Estimates, from a fitted model

Columns: ML-estimated bandgap [electronvolts]; ML-estimated bulk modulus [GPa]; ML-estimated Debye temperature [kelvin]
silver bismuth bromide AgBiBr4 (Fd-3m), 2.39 22.7 120
Pr3WO6Br3, 3.27 87 290
strontium titanium oxide SrTi5O11 (P21/c), 3.08 152 570
Sr3Sb0.24Bi1.76, 0.55 33.5 170
barium aluminum molybdenum nitride Ba3AlMoN5, 1.90 85 300
ClSmO2, 3.52 74 280
K0.01Rb0.99GeB3O7, 5.63 48.5 450
Pc Li2HgGeSe4, 1.72 38.4 200
Sn0.85Si0.15Se2, 1.43 25.0 170
calcium copper molybdenum selenide Ca2CuMoSe6, 0.98 43.4 210
iron lanthanum oxide Fe2La4O9, 2.86 127 400
H6PtC4O6, 3.65 13.1 250
Na2CdCr0.2S1.8O8, 3.65 47.1 380
CuAl1.8Ga0.2O4, 2.84 196 680
AgGdS0.02Se1.98, 1.61 55 200
HoScS3, 2.13 82 320